Predictions of a model fitted to DFT for materials that may not exist:

compound  theory  remark  result
InxAl1−xN (x = 0.0625)/InxGa1−xN (x = 0.375) heterojunction (substrate: In0.3125Al0.6875N(10−10))  ML-HSE06 + spin-orbit coupling  this method failed a lab check  Ev(In0.0625Al0.9375N) - Ev(In0.375Ga0.625N) -0.77 eV
In0.0625Ga0.9375As0.75Sb0.25/Cd0.1875Mg0.8125S0.125Se0.875 on InP(001)  ML-HSE06 + spin-orbit coupling  this method failed a lab check  Ev(In0.0625Ga0.9375As0.75Sb0.25) - Ev(Cd0.1875Mg0.8125S0.125Se0.875) 1.93 eV
GaAs0.5Sb0.5/In0.4375Al0.5625As on GaAs(001)  ML-HSE06 + spin-orbit coupling  this method failed a lab check  Ev(GaAs0.5Sb0.5) - Ev(In0.4375Al0.5625As) 0.82 eV
In0.125Al0.875As0.125Sb0.875/InxGa1−xAs (x = 0.1875) heterojunction (substrate: ZnTe(001))  ML-HSE06 + spin-orbit coupling  this method failed a lab check  Ev(In0.125Al0.875As0.125Sb0.875) - Ev(In0.1875Ga0.8125As) 0.01 eV
CdS1−xSex (x = 0.625)/InxAl1−xP (x = 0.6875) heterojunction (substrate: InAs(110))  ML-HSE06 + spin-orbit coupling  this method failed a lab check  Ev(CdS0.375Se0.625) - Ev(In0.6875Al0.3125P) -0.62 eV
In0.375Al0.4375Ga0.1875As/Hg0.1875Zn0.8125Se0.625Te0.375 on InP(110)  ML-HSE06 + spin-orbit coupling  this method failed a lab check  Ev(In0.375Al0.4375Ga0.1875As) - Ev(Hg0.1875Zn0.8125Se0.625Te0.375) 0.14 eV
Ge/ZnxMg1−xTe (x = 0.25) heterojunction (substrate: ZnSe(110))  ML-HSE06 + spin-orbit coupling  this method failed a lab check  Ev(Ge) - Ev(Zn0.25Mg0.75Te) 0.76 eV
InxAl1−xAs (x = 0.5)/GaAs1−xSbx (x = 0.6875) heterojunction (substrate: InP(110))  ML-HSE06 + spin-orbit coupling  this method failed a lab check  Ev(In0.5Al0.5As) - Ev(GaAs0.3125Sb0.6875) -0.89 eV
In0.9375Al0.0625As0.875Sb0.125/AlxGa1−xSb (x = 0.75) heterojunction (substrate: InAs(001))  ML-HSE06 + spin-orbit coupling  this method failed a lab check  Ev(In0.9375Al0.0625As0.875Sb0.125) - Ev(Al0.75Ga0.25Sb) -0.21 eV
ZnO/Mg0.1875Zn0.8125O on In0.25Ga0.75N(0001)  ML-HSE06 + spin-orbit coupling  this method failed a lab check  Ev(ZnO) - Ev(Mg0.1875Zn0.8125O) 0.14 eV
AlxGa1−xN (x = 0.625)/In0.125Al0.625Ga0.25N heterojunction (substrate: In0.3125Al0.6875N(0001))  ML-HSE06 + spin-orbit coupling  this method failed a lab check  Ev(Al0.625Ga0.375N) - Ev(In0.125Al0.625Ga0.25N) 0.00 eV
ZnS1−xTex (x = 0.8125)/Hg0.4375Cd0.5625S0.6875Te0.3125 heterojunction (substrate: InP(001))  ML-HSE06 + spin-orbit coupling  this method failed a lab check  Ev(ZnS0.1875Te0.8125) - Ev(Hg0.4375Cd0.5625S0.6875Te0.3125) 0.24 eV
AlxGa1−xAs (x = 0.4375)/Si1−xGex (x = 0.09375) heterojunction (substrate: Si0.5Ge0.5(001))  ML-HSE06 + spin-orbit coupling  this method failed a lab check  Ev(Al0.4375Ga0.5625As) - Ev(Si0.90625Ge0.09375) 0.00 eV
AlxGa1−xAs (x = 0.8125)/InxGa1−xAs (x = 0.1875) heterojunction (substrate: Si(110))  ML-HSE06 + spin-orbit coupling  this method failed a lab check  Ev(Al0.8125Ga0.1875As) - Ev(In0.1875Ga0.8125As) -0.57 eV
GaAs/AlSb on In0.25Al0.75P(001)  ML-HSE06 + spin-orbit coupling  this method failed a lab check  Ev(GaAs) - Ev(AlSb) -0.71 eV
AlAs/HgxCd1−xTe (x = 0.0625) heterojunction (substrate: InAs(110))  ML-HSE06 + spin-orbit coupling  this method failed a lab check  Ev(AlAs) - Ev(Hg0.0625Cd0.9375Te) -0.46 eV
In0.9375Al0.0625As0.25P0.75/InAs1−xPx (x = 0.9375) heterojunction (substrate: In0.375Al0.625As(110))  ML-HSE06 + spin-orbit coupling  this method failed a lab check  Ev(In0.9375Al0.0625As0.25P0.75) - Ev(InAs0.0625P0.9375) 0.08 eV
Si/Al0.5Ga0.5As0.8125Sb0.1875 heterojunction (substrate: GaAs(001))  ML-HSE06 + spin-orbit coupling  this method failed a lab check  Ev(Si) - Ev(Al0.5Ga0.5As0.8125Sb0.1875) -0.17 eV
In0.8125Al0.125Ga0.0625Sb/In0.5Al0.5As0.5P0.5 on InP(001)  ML-HSE06 + spin-orbit coupling  this method failed a lab check  Ev(In0.8125Al0.125Ga0.0625Sb) - Ev(In0.5Al0.5As0.5P0.5) 1.44 eV
InxGa1−xAs (x = 0.9375)/Hg0.0625Cd0.9375S0.3125Se0.6875 heterojunction (substrate: InAs(110))  ML-HSE06 + spin-orbit coupling  this method failed a lab check  Ev(In0.9375Ga0.0625As) - Ev(Hg0.0625Cd0.9375S0.3125Se0.6875) 0.86 eV
GaAs/GaAs1−xPx (x = 0.1875) heterojunction (substrate: InP(001))  ML-HSE06 + spin-orbit coupling  this method failed a lab check  Ev(GaAs) - Ev(GaAs0.8125P0.1875) 0.03 eV
Al0.5625Ga0.4375As0.6875Sb0.3125/In0.8125Ga0.1875As0.1875P0.8125 on In0.8125Ga0.1875P(001)  ML-HSE06 + spin-orbit coupling  this method failed a lab check  Ev(Al0.5625Ga0.4375As0.6875Sb0.3125) - Ev(In0.8125Ga0.1875As0.1875P0.8125) 0.40 eV
In0.3125Ga0.6875As0.625P0.375/GaAs1−xPx (x = 0.125) heterojunction (substrate: In0.375Al0.625As(001))  ML-HSE06 + spin-orbit coupling  this method failed a lab check  Ev(In0.3125Ga0.6875As0.625P0.375) - Ev(GaAs0.875P0.125) -0.16 eV
In0.5625Ga0.4375As0.0625Sb0.9375/In0.0625Al0.25Ga0.6875Sb heterojunction (substrate: AlAs0.8125Sb0.1875(001))  ML-HSE06 + spin-orbit coupling  this method failed a lab check  Ev(In0.5625Ga0.4375As0.0625Sb0.9375) - Ev(In0.0625Al0.25Ga0.6875Sb) 0.23 eV